| Crystal | Functional | Junction contact potential [eV] |
|---|---|---|
| film of Li(110) on Mo(100) | ML-r2SCAN+rVV10 | -0.74 |
| film of Ta2AlC(0001) on LaMg2(111), fit 2 | ML-r2SCAN+rVV10 | 1.73 |
| film of MoSi2(001) on Dy(10-10) | ML-r2SCAN+rVV10 | 1.18 |
| film of TaSi2(10-11) on ZrS(001) | ML-r2SCAN+rVV10 | 1.39 |
| Im-3m K(110) on Pm-3m LiTl(111) | ML-r2SCAN+rVV10 | -1.04 |
| film of YbHg(110) on V2C(110) | ML-r2SCAN+rVV10 | -0.36 |
| Fm-3m YP(100) on Pm-3m NbO(100) | ML-r2SCAN+rVV10 | 0.69 |
| film of V2AlC(0001) on Mo3Si(100) | ML-r2SCAN+rVV10 | 0.70 |
| film of ZrS(001) on WC(10-10) | ML-r2SCAN+rVV10 | -2.22 |
| film of Nb3Se4(10-10) on Ru(0001), fit 2 | ML-r2SCAN+rVV10 | -1.50 |
| film of Ir2Si(010) on TiH2(101) | ML-r2SCAN+rVV10 | 1.10 |
| Pm-3m Ba3SnO(100) on Cmcm YSi(001) | ML-r2SCAN+rVV10 | -0.26 |
| film of LaPt2(110) on SrSn2As2(0001) | ML-r2SCAN+rVV10 | -0.51 |
| I4/mmm La2BiO2(101) on Fm-3m HoS(100) | ML-r2SCAN+rVV10 | 0.71 |
| film of TiAl3(001) on YRh2(111) | ML-r2SCAN+rVV10 | 0.68 |
| film of MoP2(010) on TiTe2(0001), fit 2 | ML-r2SCAN+rVV10 | 0.00 |
| P63/mmc Zr2InN(0001) on P63/mmc Ti(0001) | ML-r2SCAN+rVV10 | -0.11 |
| film of TiGe2(010) on Ag(111), fit 2 | ML-r2SCAN+rVV10 | 0.13 |
| film of WN(0001) on Zr(10-11) | ML-r2SCAN+rVV10 | 1.87 |
| film of ZrRh3(100) on NbGa(010) [Cmcm] | ML-r2SCAN+rVV10 | 0.66 |
| film of Sn(100) on SrPd5(0001) | ML-r2SCAN+rVV10 | -1.02 |
| Fm-3m Co2FeGa(111) on P-31m Ta2N(0001) | ML-r2SCAN+rVV10 | -0.57 |
| Im-3m Na(110) on P4/mmm TaRu(111) | ML-r2SCAN+rVV10 | -1.68 |
| film of ScAl3(100) on In(101) | ML-r2SCAN+rVV10 | 0.18 |
| film of LaPd3(100) on MnBi(10-10), fit 2 | ML-r2SCAN+rVV10 | 0.39 |
| film of TiSi2(010) [Cmcm] on ThGe(100) | ML-r2SCAN+rVV10 | 0.31 |
| film of Mo5Si3(110) on Cu6Sn5(001) | ML-r2SCAN+rVV10 | 0.07 |
| film of YSi(010) on Cu3Al(100) | ML-r2SCAN+rVV10 | -2.44 |
| film of Tc(0001) on Ni3N(0001) | ML-r2SCAN+rVV10 | -0.53 |
| film of Y3Ge5(011) on NbAs2(20-1) | ML-r2SCAN+rVV10 | -1.02 |
| film of ErSb(100) on NbAs(001) | ML-r2SCAN+rVV10 | 0.03 |
| Pm-3m PrMg(100) on Im-3m Nb(110) | ML-r2SCAN+rVV10 | -1.99 |